compound & space group & method & result \\
\hline
SrIrPtAl$_2$ & P4/nmm, no. 129 & ML-r2SCAN meta-GGA & interband part of Im ε(ω) at a photon energy of 1.5 eV 23.5 \\
ScDyO2Te & Cmc21 & ML-r2SCAN shifted to the HSE06 gap & E$_{onset}$ (direct absorption, α = 10/μm) 3.00 eV \\
NiRh$_2$Zn & Fm$\bar{3}$m, no. 225 & ML-r2SCAN meta-GGA & interband part of Im ε(ω) at a photon energy of 5 eV 4.86 \\
SrMnIrAs$_2$ & I$\bar{4}$m2, no. 119 & ML-r2SCAN meta-GGA & resistivity–mean free path product (ρλ) 33.8 ×10⁻¹⁶ Ω m² \\